Q: What does ML-r2SCAN+rVV10 give for glassy Si₇C₈₅H₈ (at.%, 2.314 g/cc) (remark: a learned potential made the glass)?
A: The Young's modulus is 251 GPa.

Task: estimate the ML-HSE06 hybrid DFT result for monoclinic SrLi₈MoCl₁₄ (P2, No. 3).
Answer: electronic permittivity 3.0